Approximate values: calculated results with some random noise added.

The short answer is that the approximate HSE binding energy of the complex (n-type limit, EF = Ec, > 0 is attractive) for the nitrogen–hydrogen complex (N_O–H_i) in theta-aluminum(III) oxide is about -0.88 eV.
Evaluating the segregation energy normalised per defect for the S-doped Mo Σ13(510) boundary (dopant on the loose substitutional site) with approximate r2SCAN (VASP, on a learned potential's structure, cutoff ev: 450, mesh ang: 32, semicore: True) gives about -0.66 eV.
Within the approximate r²SCAN approximation, the E(d = 4.52 Å) − E(nearest pair) for q = -1 (lowest found) for Au on Si's site next to Se on Si's site in diamond cubic Si (Fd-3m) takes the value about 1.16 eV.
For reference, the approximate PBE0 (-1/-2) thermodynamic transition level above the valence band edge for the fluorine–vacancy complex (FO–VGa) in β-gallium sesquioxide (C2/m) is about 2.34 eV.
What does approximate r²SCAN give for the intergranular segregation free energy of Sc in Ru at 600 K? about -0.6 eV.
For a system consisting of the B-doped a-Ti0.50Si0.50/Si contact (sample 23, dopant on Si site 1 in plane 3, with 4 Si neighbors), the approximate HSE06 + spin-orbit coupling electron Schottky barrier shift ΔφBn is about 0.4 eV.
Estimated energy of segregation from the silicon interior to the interface for H as an interstitial at the interface of Ge on Si(111) (1.95×10¹⁴ per cm²) (approximate r²SCAN): -0.09 eV.
The Ev(bottom layer) - Ev(top layer) obtained with approximate r2SCAN+rVV10 with HSE06 band edges for a bilayer with calcium hydroxide on top of tungsten diselenide (remark: this method failed a lab check: barrier for holes) is about 0.67 eV.
Next is C on O's site next to Mg on Zr's site in monoclinic ZrO2 (P21/c), where approximate HSE puts the binding energy of the complex (n-type limit, EF = Ec, > 0 is attractive) at about -1.17 eV.
